# Surrogate-model predictions for known or invented materials (not calculations)

crystal & symmetry & method & elastic constant C$_{33}$ [GPa] \\
\hline
orthorhombic yttrium rhenium carbide Y$_{2}$ReC$_{2}$ & Pnma & ML-DFT (r2SCAN) & 248 \\
tetragonal Hf$_{2}$AuCu intermetallic & P4/mmm & ML-DFT (r2SCAN) & 191 \\
triclinic promethium iron oxide PmFeO$_{3}$ & P-1 & ML-r²SCAN+U & 242 \\
orthorhombic scandium rubidium sulfide ScRb$_{2}$S$_{4}$ & Imma & ML-DFT (r2SCAN) & 48 \\
NbMoNi14 & P4/mmm & ML-DFT (r2SCAN) & 302 \\
CaSr4 & Imma & ML-DFT (r2SCAN) & 21 \\
tetragonal MgRh$_{2}$In$_{2}$ intermetallic & P4/mbm & ML-DFT (r2SCAN) & 193 \\
SbV3Se8 & C2 & ML-r²SCAN+rVV10 & 70 \\
BaCaMnGaO5 & C2 & ML-r²SCAN+U & 212 \\
LaRh4Sn3 & P4/mmm & ML-DFT (r2SCAN) & 158 \\
orthorhombic Sc$_{2}$SnBe$_{2}$ intermetallic & Amm2 & ML-DFT (r2SCAN) & 158 \\
InSnHfF6 & P-3m1 & ML-r²SCAN+U+rVV10 & 14 \\
tetragonal YSb$_{2}$O$_{4}$Br & P4/mmm & ML-DFT (r2SCAN) & 80 \\
orthorhombic strontium arsenide SrAs$_{4}$ & Cmcm & ML-DFT (r2SCAN) & 74 \\
orthorhombic W$_{2}$AlPt$_{3}$ intermetallic & Pmm2 & ML-DFT (r2SCAN) & 497 \\
LiRh2Ge2 & P4/mbm & ML-DFT (r2SCAN) & 249 \\